# Learned estimates of DFT results for materials that may not exist (not calculations)

Within an ML model of a learned potential, amorphous Ta51Si22Ti19Y8 oxide is found to have a density ρ of 5.3 g cm⁻³.
a-(SiO2)0.93(Ta2O5)0.043(Sc2O3)0.027 was studied in an ML model of a learned potential, where its density ρ equals 2.6 g cm⁻³.
Within an ML model of a learned potential, a-Ge0.39Y0.38Ta0.23O1.329N0.397 is found to have a density ρ of 5.6 g cm⁻³.
a-(Al2O3)0.705(SiO2)0.214(Ta2O5)0.08 was studied in an ML model of a learned potential, where its density ρ equals 3.5 g cm⁻³.